Rough figures, taken from calculations and perturbed at random

Within approximate HSE06, Zr_int(+4) in HfO2 (Pca21) (polar orthorhombic) (remark: r2SCAN's barrier changed by +0.48 eV from the smaller supercell to the larger, so it may not be converged in the cell's size) is found to have a migration enthalpy (along [0 0 1]) of 2.73 eV.